1L-ZrNCl supported on Rh (100) | ML-r2SCAN+rVV10 | unrelaxed separation energy per unit area: 0.54 J/m^2
1L-WS2 supported on Y (10-10) | ML-r2SCAN+rVV10 | unrelaxed separation energy per unit area: 1.78 J/m^2
monolayer MoTe2 on Au(100) | ML-r2SCAN+rVV10 | unrelaxed separation energy per unit area: 0.86 J/m^2
1L-MoSi2N4 supported on graphite | ML-r2SCAN+rVV10 | unrelaxed separation energy per unit area: 0.35 J/m^2
1L-GaTe supported on Ti (10-10) | ML-r2SCAN+rVV10 | unrelaxed separation energy per unit area: 4.41 J/m^2
1L-antimonene supported on Pd (110) | ML-r2SCAN+rVV10 | unrelaxed separation energy per unit area: 3.13 J/m^2
1L-MoSi2N4 supported on IrO2 (110) | ML-r2SCAN+rVV10 | unrelaxed separation energy per unit area: 0.51 J/m^2
1L-MoSi2N4 supported on Pb (100) | ML-r2SCAN+rVV10 | unrelaxed separation energy per unit area: 0.28 J/m^2
1L-TiS3 supported on Al (100) | ML-r2SCAN+rVV10 | unrelaxed separation energy per unit area: 2.41 J/m^2
monolayer Sb2Te3 on Ta(111) | ML-r2SCAN+rVV10 | unrelaxed separation energy per unit area: 4.90 J/m^2
1L-MoSi2N4 supported on TiC (100) | ML-r2SCAN+rVV10 | unrelaxed separation energy per unit area: 0.39 J/m^2
1L-HfSe2 supported on Cu (111) | ML-r2SCAN+rVV10 | unrelaxed separation energy per unit area: 0.88 J/m^2
1L-Bi2Se3 supported on AuIn2 (111) | ML-r2SCAN+rVV10 | unrelaxed separation energy per unit area: 0.50 J/m^2
monolayer MoSe2 on TaC(100) | ML-r2SCAN+rVV10 | unrelaxed separation energy per unit area: 0.72 J/m^2
1L-MoSi2N4 supported on MoSi2 (110) | ML-r2SCAN+rVV10 | unrelaxed separation energy per unit area: 0.38 J/m^2
1L-GeS supported on TaN (110) | ML-r2SCAN+rVV10 | unrelaxed separation energy per unit area: 3.99 J/m^2
1L-SnO supported on Ti3C2Cl2 | ML-r2SCAN+rVV10 | unrelaxed separation energy per unit area: 0.19 J/m^2
monolayer PtTe2 on W(110) | ML-r2SCAN+rVV10 | unrelaxed separation energy per unit area: 1.98 J/m^2
1L-WS2 supported on Cd (0001) | ML-r2SCAN+rVV10 | unrelaxed separation energy per unit area: 0.44 J/m^2
1L-MoSSe (Se side down) supported on HfTe2 | ML-r2SCAN+rVV10 | unrelaxed separation energy per unit area: 0.26 J/m^2
1L-SnS supported on TaN (100) | ML-r2SCAN+rVV10 | unrelaxed separation energy per unit area: 2.64 J/m^2
1L-WS2 supported on Tl (10-10) | ML-r2SCAN+rVV10 | unrelaxed separation energy per unit area: 0.40 J/m^2
1L-ZrS3 supported on Fe (110) | ML-r2SCAN+rVV10 | unrelaxed separation energy per unit area: 3.64 J/m^2
1L-PtTe2 supported on Pb (111) | ML-r2SCAN+rVV10 | unrelaxed separation energy per unit area: 0.53 J/m^2
1L-WSi2N4 supported on Pt (111) | ML-r2SCAN+rVV10 | unrelaxed separation energy per unit area: 0.56 J/m^2
1L-GaSe supported on Pt3Sn (111) | ML-r2SCAN+rVV10 | unrelaxed separation energy per unit area: 0.61 J/m^2
1L-ZrS3 supported on PdTe2 | ML-r2SCAN+rVV10 | unrelaxed separation energy per unit area: 0.29 J/m^2
1L-Sb2Te3 supported on Pd (110) | ML-r2SCAN+rVV10 | unrelaxed separation energy per unit area: 2.59 J/m^2
monolayer BiOCl on W(100) | ML-r2SCAN+rVV10 | unrelaxed separation energy per unit area: 1.04 J/m^2
monolayer SnS2 on Cu(111) | ML-r2SCAN+rVV10 | unrelaxed separation energy per unit area: 1.96 J/m^2
1L-SnO supported on TaC (100) | ML-r2SCAN+rVV10 | unrelaxed separation energy per unit area: 0.74 J/m^2
monolayer PtS2 on Sn(101) | ML-r2SCAN+rVV10 | unrelaxed separation energy per unit area: 0.48 J/m^2